Machine-learning estimates for possibly hypothetical materials (not simulated directly)

Task: estimate the ML-r²SCAN+rVV10 result for a 1T-TaSe2 contact to ML BiOBr.
Answer: unrelaxed interfacial cleavage energy 0.23 J m⁻²

Task: estimate the ML-r²SCAN+rVV10 result for the Zr2InN(0001)/Ba2TiO4(001) interface (remark: this method failed a lab check).
Answer: separation work 1.16 J m⁻²

Q: What does ML-r²SCAN+rVV10 give for the NbAs2(20-1)/MgB7(001) interface (remark: this method failed a lab check)?
A: The separation work is 2.25 J m⁻².

Q: What does ML-r²SCAN+rVV10 with HSE06 band edges give for the point defect Au_i in trigonal Be2AuAlO4 (beryllium gold aluminum oxide) in P-3m1 (in the growth that favours it most) (remark: further charges may be stable)?
A: The formation energy with the Fermi level at midgap is 6.36 eV.

Task: estimate the ML-r²SCAN+D4 result for the (111) surface of LaYSb2Se6 in P21/c.
Answer: ionization potential (IP) 5.19 eV

Task: estimate the ML-r2SCAN result for the (210) surface of tetragonal YZr2Si2 (yttrium zirconium silicide) in P4/mbm.
Answer: E_vac − EF 3.61 eV

Q: What does ML-r2SCAN give for orthorhombic CaY4O6 (calcium yttrium oxide) in Cmcm?
A: The unscreened plasma frequency is 2.80 eV.

Q: What does ML-r2SCAN give for K3InV2O8 in P-3m1?
A: The hole effective mass mp* is 3.8 m₀.

Task: estimate the ML-r²SCAN+rVV10 result for the (102) surface of orthorhombic Cs2BeCrS4 (cesium beryllium chromium sulfide) in Fddd (from the bulk band edges).
Answer: ionization potential (IP) 4.27 eV

Q: What does ML-DD-RSH-CAM give for the point defect K_i in trigonal K3Ag(SO4)2 in P-3m1 (remark: further charges may be stable)?
A: The (0/+) thermodynamic transition level above the valence band edge is 6.99 eV.

Task: estimate the ML-r2SCAN result for monoclinic Li2(HF)2(HF2)F2 in C2/c.
Answer: electron effective mass m* 10.1 m₀

Task: estimate the ML-r2SCAN result for the Ba–Ag antisite pair in triclinic Ag2Ba2UO2S4 in P-1 (charge: 0).
Answer: ΔE for site exchange of a nearby atom pair 2.11 eV

Task: estimate the ML-r2SCAN result for tetragonal Sr2NiN2 (strontium nickel nitride) in I4/mmm (remark: without LO-TO splitting).
Answer: highest-frequency Γ mode without LO–TO splitting 761 1/cm

Q: What does ML-r2SCAN give for the (11-20) surface of rhombohedral Cu-Ga compound Cu2Ga in R3m?
A: The E_vac − EF is 4.70 eV.

Q: What does ML-r2SCAN give for an α-FeSi2/InAlAs2(110) stack?
A: The interfacial energy γ is 1.81 J m⁻².

Task: estimate the ML-r²SCAN+rVV10 result for the LiCoO2(0001)/MgTa2O6(101) interface (remark: this method failed a lab check).
Answer: separation work 1.09 J m⁻²

Task: estimate the ML-PBEsol result for tetragonal Co-Pt compound CoPt5 in P4/mmm.
Answer: electrical resistivity at 300 K 8.5 μΩ-cm

Task: estimate the ML-HSE06 result for tetragonal Sr2YAlCr2O7 in P-4.
Answer: optical dielectric constant 4.08

Q: What does ML-RPBE give for the (100) surface of orthorhombic BaLa2Te4 (barium lanthanum telluride) in Pnma?
A: The RPBE ΔE_ads(*C) is 4.71 eV.

Q: What does ML-r2SCAN give for the (10-11) surface of rhombohedral AlZn2Ga12SiB2 in R3?
A: The E_vac − EF is 4.29 eV.

Q: What does an ML model of a dielectric-dependent hybrid with spin–orbit coupling give for the Ag0.5K0.5SbO3/KTaO3 heterojunction, coherently strained to (001)-oriented LaScO3 (remark: this method failed a lab check)?
A: The valence band discontinuity ΔEv (positive if higher in K0.5Ag0.5SbO3) is 0.49 eV.

Task: estimate the ML-HSE06+D3 result for MgCdTeS in P1.
Answer: predicted VBM–CBM gap 2.44 eV

Task: estimate the ML-r2SCAN result for a-SiO2/(Cs,Sn)Ox/a-HfO2 (Cs:Sn = 75:25 in the interlayer) (remark: a learned potential made the glass; this method failed a lab check; the HfO2 is largely crystalline).
Answer: Vth change -1.749 V

Task: estimate the ML-r²SCAN+rVV10 result for the neutral point defect V_As in orthorhombic Ba3In2As4 (barium indium arsenide) in Pnnm (As-rich).
Answer: formation enthalpy 2.18 eV

Task: estimate the ML-r²SCAN with HSE06 band edges result for the point defect Sr_Ba in trigonal Ba3SrNb2O9 (barium strontium niobium oxide) in P-3m1 (remark: further charges may be stable).
Answer: (0/+) thermodynamic transition level above the valence band edge 0.80 eV

Q: What does ML-r2SCAN give for orthorhombic Y-Zr-In compound YZrIn2 in Pmmm?
A: The unscreened plasma frequency is 3.89 eV.

Q: What does ML-HSE06 give for the point defect Cu_i in rhombohedral AgBiIn4S8 (silver bismuth indium sulfide) in R3m (remark: further charges may be stable)?
A: The (0/+) thermodynamic transition level above the valence band edge is 0.82 eV.

Q: What does ML-r²SCAN with HSE06 band edges give for V2Ga5 on Si(001), with segregated Au (remark: this method failed a lab check)?
A: The n-type SBH is 0.59 eV.

Task: estimate the ML-r2SCAN result for the (2-1-11) surface of BaGa2Si4O12 in P3.
Answer: ionization potential (IP) 7.01 eV

Task: estimate the ML-r2SCAN result for the (10-10) surface of trigonal Mg3Zr9Ni18GeC5 in P-31m.
Answer: E_vac − EF 3.78 eV

Q: What does ML-r2SCAN give for hexagonal SrAlTi2N4 (strontium aluminum titanium nitride) in P-6m2?
A: The shear modulus of elasticity is 135 GPa.

Q: What does ML-HSE06 with spin–orbit coupling give for ZnS/In0.5625Al0.4375As0.875Sb0.125 on CdSe(001) (remark: this method failed a lab check)?
A: The conduction band discontinuity ΔEc (positive if higher in In0.5625Al0.4375As0.875Sb0.125) is -0.07 eV.